crystal  symmetry  functional  ε_2^inter(3 eV)
rhombohedral SrGaRu₂  R3̄m  ML-DFT (r2SCAN)  12.6